Machine-learning estimates, not calculations

When interstitial hafnium (Hf(i)) diffusion in beryllium oxide (space group #186) (wurtzite, 4+ charge state) is calculated with ML-predicted HSE06, the migration barrier is 3.02 eV.
When a pair made of a niobium-on-hafnium substitution and a phosphorus-on-hafnium substitution in monoclinic hafnium oxide (space group #14) is calculated with estimated HSE06, the association energy (Fermi level at the host's own trapped hole's level, > 0 is attractive) is 0.23 eV.
When interstitial arsenic (As(i)) diffusion in lanthanum aluminate (space group #167) (rhombohedral, 5+ charge state) is calculated with ML-predicted HSE06, the migration barrier is 2.72 eV.
We ran ML-HSE06 on C on Zr's site next to interstitial Li in monoclinic ZrO2 (space group P21/c) (remark: shallow levels aren't counted) and found that its (-1/-3) CTL below the CBM is 0.79 eV.